These calculated values have been blurred a little, so none is exact

* α-Al2O3, mobile interstitial La in charge state +3: approximate r2SCAN (remark: r2SCAN's barrier changed by -0.49 eV from the smaller supercell to the larger, so it may not be converged in the cell's size; In r2SCAN a form with the displaced host atom further from the guest, or the host further rearranged, lies up to 0.6 eV below the lowest compact form) long-range migration barrier (in all three dimensions) 4.87 eV